Source of all values: a machine-learned model estimating the named method's output, not calculations or measurements. Some random noise has been added.

Density functional theory with ML-predicted HSE06 puts the pairing energy (isolated neutral defects minus neutral pair, positive if bound) for the 1NN complex of the F_As substitutional defect with a vacancy left by a missing Ga atom in InGaAs2 at about 2.5 eV.
Within the ML-predicted HSE06 approximation, the neutral-pair binding energy for zinc-blende ZnS with Pd at an interstitial site sitting right next to the Sb_S substitutional defect takes the value about 2.6 eV.
Question: For W at a site normally held by Al immediately neighbouring Si occupying one Al site in Al2O3 (C2/m), what is the neutral complex binding energy in ML-predicted HSE06? Answer: 0.4 eV.
For the pair stabilization energy (energy saved by combining two neutral defects into a neutral complex) for the 1NN complex of an extra Hf atom between lattice sites with an interstitial Al atom in CeO2 (Fm-3m), the ML-predicted HSE06 value is about 0.43 eV.
The predicted pair binding strength (energy by which the neutral pair lies below its separate neutral constituents) for the nearest-neighbour pair of an extra Cu atom between lattice sites and one P atom in place of a host Si atom in ZrSiO4 (I41/amd), using ML-predicted HSE06, is 0.40 eV.
